ML estimates for materials that may not exist (not calculations).

When the O self-interstitial (O_i) in monoclinic zinc germanate (P21/m) is calculated with ML-r2SCAN with HSE06 band edges (remark: further charges may be stable), the E_c − ε(1+/0) is 2.74 eV.
When V on Zn's site in ZnV2O6 (C2/m) is calculated with ML-r2SCAN with HSE06 band edges (remark: further charges may be stable), the E_c − ε(1+/0) is 1.07 eV.
We ran ML-r2SCAN with HSE06 band edges on the F self-interstitial (F_i) in rhombohedral SrSnF6 (R-3) (remark: further charges may be stable) and found that its E_c − ε(1+/0) is 6.91 eV.
When the O self-interstitial (O_i) in triclinic Mo7TiLa2Ca8Se7O48 (P1) is calculated with ML-HSE06 (remark: further charges may be stable), the E_c − ε(1+/0) is 2.99 eV.
When Mg on Cu's site in Cu2CdGeTeSe3 (Cm) is calculated with ML-HSE06 (remark: further charges may be stable), the E_c − ε(1+/0) is 0.00 eV.
We ran ML-DD-RSH-CAM on a Nb-for-Th substitution (Nb_Th) in tetragonal ThSr2F8 (I4/mmm) (remark: further charges may be stable) and found that its E_c − ε(1+/0) is 5.21 eV.
When Pd on Na's site in Na3AgO2 (Ibam) is calculated with ML-r2SCAN with HSE06 band edges (remark: further charges may be stable), the E_c − ε(1+/0) is 1.46 eV.
We ran ML-r2SCAN+rVV10 with HSE06 band edges on a Te-for-Bi substitution (Te_Bi) in trigonal Bi2Sr2Ba (P-3m1) (remark: further charges may be stable) and found that its E_c − ε(1+/0) is 0.01 eV.
We ran ML-r2SCAN+rVV10 with HSE06 band edges on interstitial H (H_i) in tetragonal Bi2OS2 (P4/nmm) (remark: further charges may be stable) and found that its E_c − ε(1+/0) is 0.00 eV.
When a F-for-S substitution (F_S) in monoclinic zirconium trisulfide (P21/m) is calculated with ML-r2SCAN+rVV10 with HSE06 band edges (remark: further charges may be stable), the E_c − ε(1+/0) is 0.08 eV.
We ran ML-HSE06 on Ni on Zn's site in AgZn2GaO4 (I-42m) (remark: further charges may be stable) and found that its E_c − ε(1+/0) is 1.05 eV.
We ran ML-HSE06 on a Si-on-Sb antisite (Si_Sb) in tetragonal GaSi2Sb (I-42d) (remark: further charges may be stable) and found that its E_c − ε(1+/0) is 1.10 eV.
We ran ML-r2SCAN+rVV10 with HSE06 band edges on a Ge-for-In substitution (Ge_In) in tetragonal GaInAg2Te4 (I-4) (remark: further charges may be stable) and found that its E_c − ε(1+/0) is 0.40 eV.
When an In-for-Cd substitution (In_Cd) in monoclinic C6H8CdI2N4 (C2/c) is calculated with ML-HSE06 (remark: further charges may be stable), the E_c − ε(1+/0) is 1.86 eV.
We ran ML-HSE06 on the Te self-interstitial (Te_i) in rhombohedral beryllium telluride (R-3m) (remark: further charges may be stable) and found that its E_c − ε(1+/0) is 2.28 eV.
We ran ML-DD-RSH-CAM on Zr on Y's site in LuY3O6 (C2) (remark: further charges may be stable) and found that its E_c − ε(1+/0) is 0.94 eV.
When Y on Zr's site in ZrO2 (Pca21) is calculated with ML-HSE06 (remark: further charges may be stable), the E_c − ε(1+/0) is 4.92 eV.
When the O self-interstitial (O_i) in rhombohedral zinc oxide (R3m) is calculated with ML-r2SCAN with HSE06 band edges (remark: further charges may be stable), the E_c − ε(1+/0) is 1.89 eV.
When a Pb-on-S antisite (Pb_S) in monoclinic PbPt2S6 (C2/m) is calculated with ML-r2SCAN+rVV10 with HSE06 band edges (remark: further charges may be stable), the E_c − ε(1+/0) is 0.87 eV.
We ran ML-HSE06 on S on F's site in Ba3AlF9 (Pnma) (remark: further charges may be stable) and found that its E_c − ε(1+/0) is 5.62 eV.
When a Nb-for-Sc substitution (Nb_Sc) in monoclinic Sc2Ag2Se3S (C2) is calculated with ML-HSE06 (remark: further charges may be stable), the E_c − ε(1+/0) is 1.05 eV.
We ran ML-HSE06 on a F-for-Te substitution (F_Te) in trigonal Sr3Te2S (P-3m1) (remark: further charges may be stable) and found that its E_c − ε(1+/0) is 0.03 eV.
We ran ML-r2SCAN+rVV10 with HSE06 band edges on Co on Mg's site in BaMg2P2 (P-3m1) (remark: further charges may be stable) and found that its E_c − ε(1+/0) is 1.56 eV.
We ran ML-r2SCAN+rVV10 with HSE06 band edges on a Eu-for-Hg substitution (Eu_Hg) in orthorhombic HgCd2Se2S (Cmc21) (remark: further charges may be stable) and found that its E_c − ε(1+/0) is 0.78 eV.
When a Cl-for-S substitution (Cl_S) in monoclinic Ba3Sb2S7 (C2/c) is calculated with ML-r2SCAN+rVV10 with HSE06 band edges (remark: further charges may be stable), the E_c − ε(1+/0) is 1.34 eV.
We ran ML-r2SCAN with HSE06 band edges on a C-for-As substitution (C_As) in triclinic PtSi3As2 (P1) (remark: further charges may be stable) and found that its E_c − ε(1+/0) is 0.87 eV.
We ran ML-HSE06 on a C-for-N substitution (C_N) in orthorhombic InMg2PN4 (Pmn21) (remark: further charges may be stable) and found that its E_c − ε(1+/0) is 2.74 eV.
When P on C's site in Cu2H46C31 (P63/m) is calculated with ML-DD-RSH-CAM (remark: further charges may be stable), the E_c − ε(1+/0) is 2.85 eV.
We ran ML-r2SCAN+rVV10 with HSE06 band edges on a N-for-P substitution (N_P) in monoclinic GaCa2GeP (P21/m) (remark: further charges may be stable) and found that its E_c − ε(1+/0) is 0.56 eV.
We ran ML-HSE06 on a Mg-for-Cu substitution (Mg_Cu) in orthorhombic HgCu2GeS4 (Pmn21) (remark: further charges may be stable) and found that its E_c − ε(1+/0) is 0.00 eV.
We ran ML-HSE06 on the S self-interstitial (S_i) in cubic cadmium thioaluminate (Fd-3m) (remark: further charges may be stable) and found that its E_c − ε(1+/0) is 2.55 eV.
When a Co-for-Mg substitution (Co_Mg) in tetragonal Mg2NF (I41/amd) is calculated with ML-HSE06 (remark: further charges may be stable), the E_c − ε(1+/0) is 2.53 eV.